Surrogate-model predictions

m-hafnia, yttrium–sulfur complex (Y_Hf–S_O) by ML-HSE (remark: shallow levels aren't counted) → (5+/3+) transition level above the valence band 1.23 eV
c-indium(III) oxide, nickel–titanium complex (Niᵢ–Ti_In) by surrogate HSE → complex binding energy ((Ti_In-Niᵢ)•• formed from Ti_In• + Niᵢ•, > 0 is attractive) -0.27 eV
β-gallium(III) oxide (C2/m), carbon–zinc complex (Cᵢ–Zn_Ga) by ML-estimated HSE (remark: shallow levels aren't counted) → (+/0) donor level above the valence band 2.93 eV
anatase titanium dioxide (I4₁/amd), copper–vacancy complex (Cuᵢ–V_O) by estimated HSE → complex binding energy (neutral defects, > 0 is attractive) 0.18 eV
diamond-cubic Ge (Fd-3m), interstitial Cr next to interstitial F by estimated HSE → complex binding energy (EF = Ev + Eg/2, > 0 is attractive) 0.69 eV
4H-silicon carbide, magnesium–bismuth complex (Mg_Si–Bi_Si) by ML-predicted HSE (remark: shallow levels aren't counted) → (+/0) donor level above the valence band 0.33 eV
aluminum nitride, sulfur–iron complex (S_N–Fe_Al) by ML-HSE → complex binding energy (neutral defects, > 0 is attractive) 3.1 eV
rutile tin dioxide (P4₂/mnm), carbon–vacancy complex (Cᵢ–V_O) by estimated HSE → complex binding energy ((V_O-Cᵢ)• formed from V_O• + Cᵢ×, > 0 is attractive) 1.76 eV